ML-r2SCAN meta-GGA gives orthorhombic HfCo6Al5 in Cmmm a lowest plasma frequency of 2.25 eV.
ML-r2SCAN meta-GGA gives cubic BaAc2O4 in Fd-3m an estimated least direct gap of 3.43 eV.
ML-r2SCAN meta-GGA gives HfPt2Al9 in I41/amd a Young's modulus of 134 GPa.
ML-r2SCAN+rVV10 shifted to the HSE06 gap gives rhombohedral Tl2NaBr3 in R-3 an onset of direct absorption at 1 per μm of 3.85 eV.
ML-r2SCAN meta-GGA predicts that trigonal La3Sc2Sb5 in P-31m has an interband ε2 (5 eV) of 8.36.
ML-r2SCAN meta-GGA predicts that Ba4Au3In in Pmm2 has a sunlight absorbed by an opaque piece of 46.0 %.
ML-r2SCAN+rVV10 with HSE06 band edges predicts that a Pnma LaAsTe (101)/Fm-3m LuN (100) junction has a conduction offset (film less substrate) of -0.05 eV.
ML-r2SCAN+rVV10 shifted to the HSE06 gap predicts that orthorhombic Be4Te3S in Pmn21 has an onset of direct absorption at 1 per μm of 3.89 eV.
ML-r2SCAN meta-GGA predicts that Ag2GeWO6 in P-31c has a Debye temperature of 244 K.
ML-r2SCAN meta-GGA predicts that Ca3IrAl3Y2 in P-62m has a lowest plasma frequency of 2.65 eV.
ML-HSE06 hybrid DFT predicts that orthorhombic SrZr3Nb4O17 in Cmcm has a refractive index of 2.11.
ML-r2SCAN shifted to the HSE06 gap gives tetragonal YAlOSe2 in P4/nmm an onset of direct absorption at 1 per μm of 2.85 eV.